Task: estimate the ML-HSE06 hybrid DFT result for La2GeB4I2O10 [P21/c].
Answer: predicted minimum direct energy gap 4.11 eV

Task: estimate the ML-r2SCAN meta-GGA result for Cs3GaO3 [P21/c].
Answer: predicted minimum direct energy gap 3.33 eV

Q: What does ML-r2SCAN meta-GGA give for RaCa3TeCO9 [R-3]?
A: The predicted minimum direct energy gap is 3.80 eV.

Q: What does ML-r2SCAN+rVV10 give for KTiO2F [C2/m]?
A: The predicted minimum direct energy gap is 3.48 eV.

Q: What does ML-HSE06 hybrid DFT give for Rb7Co4F15 [P21/c]?
A: The predicted minimum direct energy gap is 4.99 eV.

Q: What does ML-HSE06 hybrid DFT give for SrEr4B6O16 [P-421m] (remark: 4f levels left out)?
A: The predicted minimum direct energy gap is 7.16 eV.

Q: What does ML-HSE06 hybrid DFT give for ZnInAgHg4S7 [Pc]?
A: The predicted minimum direct energy gap is 0.94 eV.

Q: What does ML-PBE0 give for Zr4RuPt3O16 [Cmmm]?
A: The predicted minimum direct energy gap is 2.57 eV.